This document contains no calculations or measurements, only machine-learned estimates of what each named method would give. Some random noise has been added.

As for the vacancy-dopant cluster Mg4V in Ge (Fd-3m) (remark: all defects neutral), the total vacancy-dopant binding energy with estimated HSE06 comes out at 3.8 eV.
Q: What is the estimated HSE06 association energy (energy released on pairing, with all species neutral) for the nearest-neighbour configuration of a single C adatom and an added F atom on top of the layer in monolayer MoSe2? A: 1.0 eV.
Checked the estimated r2SCAN segregation energy (negative when the best interface site is more stable than a site inside the semiconductor) for one Co atom in an interstitial position at the interface of HfSi on SiGe(001) (remark: an idealized interface) and got -2.56 eV.
With the estimated r2SCAN functional, the work of adhesion (energy per area to part the interface into relaxed surfaces, leaving the impurity where the energy is lower) for Al(001) on Al-ended aluminium diboride-type AlB2(0001) with an amount of Cl equivalent to 3/4 ML where the two meet (remark: not checked against measurements) works out to about 0.06 J/m².
The predicted interfacial dopant segregation energy for the Al_Si substitutional defect at the interface of Si(111) with an overlayer of TiCu2Al (remark: an idealized interface), using estimated r2SCAN, is about -1.4 eV.
In the case of an overlayer of In(101) on rock salt-type TiN(110) with 11.2 F atoms per square nanometre at the buried interface (remark: this method has passed no lab check, and failed one on pairs that react), the relaxed separation work (lower of the values for leaving the impurity on the film or on the substrate) from estimated r2SCAN+rVV10 is 0.62 J/m².
The neutral binding energy (referenced to the two isolated neutral defects, positive if pairing is favoured) that estimated HSE06 assigns to Ti at an interstitial site with substitutional W on the Ge site as its nearest neighbour in Ge (Fd-3m) is 2.0 eV.
The estimated r2SCAN functional places the segregation energy (best interface site versus semiconductor bulk, negative values favour pile-up) for interstitial Ag at the MgGa2/Si(111) interface (remark: an idealized interface) at -2.77 eV.
For reference, the estimated r2SCAN+rVV10 relaxed separation work for TaSi2(11-21) (C40 structure) coated with Ag(001), with Al at 8.7 atoms per nm² at the boundary (remark: this method has passed no lab check, and failed one on pairs that react) is about 2.5 J/m2.
For Ir(111) in contact with ruthenium diboride-type OsB2(210) across an interface containing 0.58 ML of F (remark: this method has passed no lab check, and failed one on pairs that react), we find the estimated r2SCAN+rVV10 work of separation to be about 0.99 J/m².
Density functional theory with estimated r2SCAN puts the segregation energy (final minus initial energy as the dopant leaves the semiconductor interior for the best interface site) for the Hf5Ge3 (Mn5Si3 type)/SiGe(110) heterointerface hosting one C atom in an interstitial position (remark: an idealized interface) at -2.4 eV.
Within the estimated r2SCAN approximation, the interfacial work of separation for Au(111) bonded to Re-ended ReB2(0001) (rhenium diboride structure) with C at a dose of 5.9e14 cm^-2 in between (remark: not checked against measurements) takes the value 2.16 J/m².
